Machine-learning estimates, not calculations

Task: estimate the ML-estimated r2SCAN+rVV10 result for Pm-3n Nb3Au(100) on Fm-3m HfN(100).
Answer: work of separation 2.92 J/m²

Q: What does ML-estimated r2SCAN+rVV10 give for a film of Hf(0001) [P63/mmc] on Cu3Sn(001) [Pmmn]?
A: The work of separation is 3.34 J/m².

Q: What does ML-estimated r2SCAN+rVV10 give for a film of Ti6Ge5(010) [Ibam] on Cr3C(011) [Pnma]?
A: The work of separation is 4.92 J/m².

Task: estimate the ML-estimated r2SCAN+rVV10 result for a film of Rh(111) [Fm-3m] on CsH(100) [Fm-3m] (remark: this method failed a lab check: work of separation).
Answer: work of separation 1.5 J/m²

Task: estimate the ML-estimated r2SCAN+rVV10 result for Fd-3m TiW(110) [bcc (110)] on Fd-3m LaMg2(100).
Answer: work of separation 2.45 J/m²

Task: estimate the ML-estimated r2SCAN+rVV10 result for a film of PrCd(110) [Pm-3m] on B13C2(01-15) [R-3m].
Answer: work of separation 3.07 J/m²

Task: estimate the ML-estimated r2SCAN+rVV10 result for a film of V3B2(201) [P4/mbm] on Al(100) [Fm-3m].
Answer: work of separation 3.68 J/m²

Q: What does ML-estimated r2SCAN+rVV10 give for a film of Cu3VS4(110) [P-43m] on ZrO2(100) [P42/nmc]?
A: The work of separation is 0.94 J/m².

Q: What does ML-estimated r2SCAN+rVV10 give for a film of CuAu(001) [P4/mmm] on ZrRh3(100) [Pm-3m]?
A: The work of separation is 3.95 J/m².

Q: What does ML-estimated r2SCAN+rVV10 give for a film of MoP2(010) [Cmc21] on BaAgSb(10-12) [P63/mmc] (remark: this method failed a lab check: work of separation)?
A: The work of separation is 1.18 J/m².

Task: estimate the ML-estimated r2SCAN+rVV10 result for a film of Pd(110) [Fm-3m] on PrPt2(111) [Fd-3m].
Answer: work of separation 4.07 J/m²

Task: estimate the ML-estimated r2SCAN+rVV10 result for a film of TaRuSb(110) [F-43m] on As2Se3(010) [P21/c].
Answer: work of separation 1.35 J/m²

Task: estimate the ML-estimated r2SCAN+rVV10 result for a film of CuAl(10-1) [C2/m] on ErAs(100) [Fm-3m].
Answer: work of separation 1.68 J/m²

Task: estimate the ML-estimated r2SCAN+rVV10 result for a film of In(101) [I4/mmm] on Co(10-10) [P63/mmc].
Answer: work of separation 2.54 J/m²

Task: estimate the ML-estimated r2SCAN+rVV10 result for a film of YGe(010) [Cmcm] on PtTe(0001) [R-3m].
Answer: work of separation 1.45 J/m²

Task: estimate the ML-estimated r2SCAN+rVV10 result for a film of Hf2Si(001) [I4/mcm] on NbC(100) [Fm-3m].
Answer: work of separation 3.95 J/m²

Task: estimate the ML-estimated r2SCAN+rVV10 result for a film of AgMg(110) on La2SiO5(100) (remark: this method failed a lab check: a work of adhesion's change between two substrates).
Answer: work of separation 0.98 J/m²

Task: estimate the ML-estimated r2SCAN+rVV10 result for a film of FeNi(101) [P4/mmm] on Mo3Ge(100) [Pm-3n].
Answer: work of separation 4.14 J/m²

Q: What does ML-estimated r2SCAN+rVV10 give for a film of CaAg(111) [Cmcm] on Cd(10-10) [P63/mmc]?
A: The work of separation is 1.57 J/m².

Q: What does ML-estimated r2SCAN+rVV10 give for P4/mbm Hf3Ge2(110) on Fm-3m La(111)?
A: The work of separation is 3.13 J/m².

Task: estimate the ML-estimated r2SCAN+rVV10 result for a film of TiSe2(0001) [P-3m1] on LaMg2(111) [Fd-3m].
Answer: work of separation 2.03 J/m²

Task: estimate the ML-estimated r2SCAN+rVV10 result for a film of Ti5Si4(100) [P41212] on SrBi2O4(100) [C2/m] (remark: this method failed a lab check: work of separation).
Answer: work of separation 1.25 J/m²

Q: What does ML-estimated r2SCAN+rVV10 give for Fm-3m La(100) on I4/mmm NbGa3(001)?
A: The work of separation is 2.77 J/m².

Q: What does ML-estimated r2SCAN+rVV10 give for a film of ThRh3(100) [Pm-3m] on Ti3Al(0001) [P63/mmc]?
A: The work of separation is 5.68 J/m².